Predictions of a model fitted to DFT for real and hypothetical materials.

compound & symmetry & functional & cohesive energy including spin-orbit coupling [eV/atom] \\
\hline
Ca$_{3}$Pt$_{4}$As$_{4}$ & Pmmm, no. 47 & ML-r2SCAN & 4.44 \\